Estimated by a model fitted to DFT

With surrogate r²SCAN+rVV10, we obtain for cubic MgAu (100) on cubic NbN (100) a work per unit area to separate the interface into two free surfaces of 2.32 J m⁻².
Calculations on C15 MgCu2 (100) on bcc Na (111) with surrogate r²SCAN+rVV10 yield a work per unit area to separate the interface into two free surfaces of 1.29 J m⁻².